Estimates for ideal, clean interfaces

With ML-r²SCAN+rVV10, we obtain for TiAl(101) deposited on X2 oxyorthosilicate-structured Y2SiO5(001) (remark: this method failed a lab check: a work of adhesion's change between two substrates) a work of separation of 1.23 J/m².
Calculations on a PdAs2(110)/tetragonal GeO2(110) stack with ML-r²SCAN+rVV10 (remark: this method failed a lab check: work of separation) yield a work of separation of 0.9 J/m².